{"formula": "single-layer PtS₂ supported on Nb(110)", "xc": "ML-r2SCAN+rVV10", "ideal work of separation (unrelaxed) [J/m²]": 5.05}
{"formula": "monolayer phosphorene on Rh(111)", "xc": "ML-r2SCAN+rVV10", "ideal work of separation (unrelaxed) [J/m²]": 3.84}